Surrogate-model predictions

RuGa2(001)/BaMg2Sb2(0001) by ML-estimated r²SCAN+rVV10 => work of separation 1.7 J m-2
Pm-3m FeCo(110) on P-3m1 Ac2O3(0001) by ML-estimated r²SCAN+rVV10 (remark: this method failed a lab check: work of separation) => work of separation 1.48 J m-2
Pb(100)/YMg(110) by ML-estimated r²SCAN+rVV10 => work of separation 1.64 J m-2
TiSi2(010) (Cmcm)/LaBi(100) by ML-estimated r²SCAN+rVV10 => work of separation 1.44 J m-2
Fm-3m KF(100) on Pnma SrTa2O6(001) by ML-estimated r²SCAN+rVV10 => work of separation 0.79 J m-2
Cmcm HfGe2(010) on Pa-3 PtAs2(100) by ML-estimated r²SCAN+rVV10 (remark: this method failed a lab check: work of separation) => work of separation 2.33 J m-2
Fe4N(100)/Ti5Si3(10-10) by ML-estimated r²SCAN+rVV10 => work of separation 4.42 J m-2
NbB(010)/NiSi(011) by ML-estimated r²SCAN+rVV10 => work of separation 4.29 J m-2
I-42d CuAlS2(110) on R-3c PrAlO3(10-14) by ML-estimated r²SCAN+rVV10 => work of separation 1.06 J m-2
SiTe2(01-11)/ZrAl3(101) by ML-estimated r²SCAN+rVV10 => work of separation 1.79 J m-2
YZn(110)/LaCu2(10-11) by ML-estimated r²SCAN+rVV10 => work of separation 2.05 J m-2
TiRe(111)/KBrO3(11-20) by ML-estimated r²SCAN+rVV10 (remark: this method failed a lab check: work of separation) => work of separation 5.51 J m-2
MgAg(100)/LaZn5(11-21) by ML-estimated r²SCAN+rVV10 => work of separation 2.04 J m-2
In(110)/Sc2Te3(001) by ML-estimated r²SCAN+rVV10 (remark: this method failed a lab check: work of separation) => work of separation 0.53 J m-2
P42/mnm MnF2(100) on P42/mnm MgTa2O6(101) by ML-estimated r²SCAN+rVV10 => work of separation 1.26 J m-2
TiN(001) coating on Pt-terminated delafossite-type PtCoO2(0001) by ML-estimated r²SCAN+rVV10 (remark: this method has passed no lab check, and failed one on pairs that react) => work of separation 3.89 J m-2